{"compound": "PtSnSe", "space_group": "Pca2₁", "system": "Br_Se", "method": "ML-DD-RSH-CAM", "remark": "further charges may be stable", "transition level above valence band (+1/0) [eV]": 0.54}
{"compound": "NaYCd₂S₄", "space_group": "P3̄m1", "system": "S_Y", "method": "ML-r²SCAN+rVV10 with HSE06 band edges", "remark": "further charges may be stable", "transition level above valence band (+1/0) [eV]": 1.00}
{"compound": "sillenite-type Bi₁₂SiO₂₀", "system": "Nb_Si", "method": "ML-r²SCAN with HSE06 band edges", "remark": "further charges may be stable", "transition level above valence band (+1/0) [eV]": 3.37}
{"compound": "LiSmO₂", "space_group": "P2₁/c", "system": "Oᵢ", "method": "ML-HSE06", "remark": "further charges may be stable; 4f levels left out", "transition level above valence band (+1/0) [eV]": 0.45}
{"compound": "C₂₈H₂₂CuN₈O₆", "space_group": "P1̄", "system": "Ta_Cu", "method": "ML-HSE06", "remark": "further charges may be stable", "transition level above valence band (+1/0) [eV]": 2.38}
{"compound": "ScSbO₄", "space_group": "P2/c", "system": "B_Sb", "method": "ML-DD-RSH-CAM", "remark": "further charges may be stable", "transition level above valence band (+1/0) [eV]": 2.33}
{"compound": "Ca₂SiS₄", "space_group": "Pnma", "system": "Pm_Ca", "method": "ML-HSE06", "remark": "further charges may be stable; 4f levels left out", "transition level above valence band (+1/0) [eV]": 3.48}
{"compound": "PtGeO", "space_group": "Pca2₁", "system": "Cl_O", "method": "ML-HSE06", "remark": "further charges may be stable", "transition level above valence band (+1/0) [eV]": 1.12}
{"compound": "FeSbO₄", "space_group": "P2₁/c", "system": "Ta_Fe", "method": "ML-HSE06", "remark": "further charges may be stable", "transition level above valence band (+1/0) [eV]": 2.96}
{"compound": "InAsS₄", "space_group": "I4̄", "system": "Ni_As", "method": "ML-HSE06", "remark": "further charges may be stable", "transition level above valence band (+1/0) [eV]": 0.35}
{"compound": "Sr₃Zr₂O₇", "space_group": "I4/mmm", "system": "Zrᵢ", "method": "ML-HSE06", "remark": "further charges may be stable", "transition level above valence band (+1/0) [eV]": 4.67}
{"compound": "c-BN", "system": "Hᵢ", "method": "ML-HSE06", "remark": "further charges may be stable", "transition level above valence band (+1/0) [eV]": 3.85}